Q: What does ML-r²SCAN+rVV10 with HSE06 band edges give for an AlB2-type YSi2(10-10)/AlAs(110) Schottky contact (remark: this method failed a lab check)?
A: The n-type barrier height is 0.84 eV.

Q: What does ML-GW (G0W0 from HSE06) give for YPtNbO6 (Pna21)?
A: The predicted E_gap is 3.46 eV.

Q: What does ML-HSE06 give for Er on Ag's site in AgCd2InS4 (I-42m) (remark: further charges may be stable; 4f levels left out)?
A: The (+1/0) CTL above the VBM is 1.75 eV.

Q: What does ML-r²SCAN give for Y3InS6 (Cmc21)?
A: The B0 is 68 GPa.

Task: estimate the ML-r²SCAN+rVV10 result for amorphous Y35Sb30Se35 (at.%) (remark: a learned potential made the glass).
Answer: Young's modulus of elasticity 48.8 GPa

Task: estimate the ML-HSE06+SOC result for Si1−xGex (x = 0.875)/Si1−xGex (x = 0.90625) (substrate: Ge(110)) (remark: this method failed a lab check).
Answer: VBO (Si0.125Ge0.875 relative to Si0.09375Ge0.90625) -0.02 eV

Q: What does ML-r²SCAN and r²SCAN+rVV10 give for Hg3Br4Cl2O18 (C2/m)?
A: The static k value is 8.9.

Q: What does ML-r²SCAN give for BaAl2TeO6 (P-1)?
A: The predicted E_gap is 3.65 eV.

Task: estimate the ML-r²SCAN+rVV10 with HSE06 band edges result for the MgAs4(100)/NaLuS2(10-14) heterointerface.
Answer: VBO (MgAs4 relative to NaLuS2) 1.45 eV

Task: estimate the ML-r²SCAN+rVV10 result for P-3m1 Ag2BaS2(0001) on Cmcm MgTi2O5(110) (remark: this method failed a lab check).
Answer: work of separation 0.58 J m⁻²

Q: What does an ML model of the study of adsorption in HSE06+D4 (starting from r²SCAN+rVV10's structures) give for the (001) facet of NaAlSi (P4/nmm)?
A: The sulfur adsorption energy E_ads at the HSE06-D4 level is -1.01 eV.

Task: estimate the ML-r²SCAN+U result for a neutral missing O atom (VO) in MnP2O7 (Cmcm) (O-rich).
Answer: defect formation energy 2.26 eV